{"compound": "Ag4 Te4 Zr1", "space_group": "I-42m, #121", "method": "ML-r²SCAN", "hole mass (in the ab plane) [m_e]": 0.94}
{"compound": "SrMgAsF", "space_group": "R-3m", "method": "ML-r2SCAN+rVV10", "hole mass (in the ab plane) [m_e]": 0.55}
{"compound": "As1 Au1 Ba2", "space_group": "R3m, #160", "method": "ML-r2SCAN+rVV10", "hole mass (in the ab plane) [m_e]": 4.2}
{"compound": "Al2 Br1 Cl4 I1", "space_group": "P4₂/mnm, #136", "method": "ML-r2SCAN+rVV10", "hole mass (in the ab plane) [m_e]": 2.00}